Estimates for ideal, clean interfaces

ML-predicted r2SCAN+rVV10 run on Cs2TeCl6(100) [Fm-3m] on top of Rb2TeCl6(100) [Fm-3m] finished: work of separation = 0.18 J/m²
ML-predicted r2SCAN+rVV10 run on TiB(210) [Pnma] on top of MoS2(0001) [P63/mmc] (remark: this method failed a lab check: work of separation) finished: work of separation = 1.04 J/m²
ML-predicted r2SCAN+rVV10 run on I41md NbP(001) on Fm-3m ScS(100) finished: work of separation = 2.23 J/m²
ML-predicted r2SCAN+rVV10 run on Cmcm Pd3Te2(110) on Fdd2 PtF4(110) (remark: this method failed a lab check: work of separation) finished: work of separation = 1.4 J/m²
ML-predicted r2SCAN+rVV10 run on ScPt(110) [Pm-3m] on top of AlInAs2(112) [P-4m2] [zincblende (110)] (remark: this method failed a lab check: work of separation) finished: work of separation = 1.84 J/m²
ML-predicted r2SCAN+rVV10 run on Zr(0001) on Cu2O(111) (cuprite structure) (remark: this method failed a lab check: a work of adhesion's change between two substrates) finished: work of separation = 4.49 J/m²
ML-predicted r2SCAN+rVV10 run on TiSi2(010) [Fddd] on top of Ag2BaSnSe4(010) [I222] (remark: this method failed a lab check: work of separation) finished: work of separation = 1.17 J/m²
ML-predicted r2SCAN+rVV10 run on CuAu3(111) [Pm-3m] on top of Hf(0001) [P63/mmc] finished: work of separation = 3.98 J/m²
ML-predicted r2SCAN+rVV10 run on MgRh2O4(110) [Fd-3m] on top of MgH2(100) [P42/mnm] finished: work of separation = 2.78 J/m²
ML-predicted r2SCAN+rVV10 run on Y4C5(110) [Pbam] on top of Ba2ZnSb2(010) [Ibam] (remark: this method failed a lab check: work of separation) finished: work of separation = 0.87 J/m²
ML-predicted r2SCAN+rVV10 run on NiGe(101) [Pnma] on top of TiRu(100) [Pm-3m] finished: work of separation = 4.29 J/m²
ML-predicted r2SCAN+rVV10 run on CrO2(100) [P42/mnm] on top of Tm2O2S(01-11) [P-3m1] (remark: this method failed a lab check: work of separation) finished: work of separation = 1.15 J/m²
ML-predicted r2SCAN+rVV10 run on Sr(111) bonded to Mo2B(101) (remark: this method has passed no lab check, and failed one on pairs that react) finished: work of separation = 2.26 J/m²
ML-predicted r2SCAN+rVV10 run on NdMg2(111) [Fd-3m] on top of CuTe(001) [Pmmn] finished: work of separation = 1.7 J/m²
ML-predicted r2SCAN+rVV10 run on NiSi(111) [Pnma] on top of ZrTe(10-11) [P-6m2] finished: work of separation = 2.92 J/m²
ML-predicted r2SCAN+rVV10 run on Cu2ZnSnS4(001) [I-4] on top of XeIF7(001) [I4/m] finished: work of separation = 0.41 J/m²
ML-predicted r2SCAN+rVV10 run on Zr2Si(211) [I4/mcm] on top of SrZnF4(101) [I41/a] (remark: this method failed a lab check: work of separation) finished: work of separation = 1.87 J/m²
ML-predicted r2SCAN+rVV10 run on Ni2Si(101) [Pnma] on top of Ba2OTe(001) [P4/nmm] (remark: this method failed a lab check: work of separation) finished: work of separation = 1 J/m²
ML-predicted r2SCAN+rVV10 run on CoB(001) [Pnma] on top of ErSb(100) [Fm-3m] finished: work of separation = 2.35 J/m²
ML-predicted r2SCAN+rVV10 run on NbRh3(100) [Pm-3m] on top of Hf3Ge2(110) [P4/mbm] finished: work of separation = 4.97 J/m²
ML-predicted r2SCAN+rVV10 run on YB2(10-10) [P6/mmm] on top of Ti5Si4(100) [P41212] finished: work of separation = 4.52 J/m²
ML-predicted r2SCAN+rVV10 run on ZnRh2O4(100) [Fd-3m] on top of PbS(100) [Fm-3m] finished: work of separation = 1.47 J/m²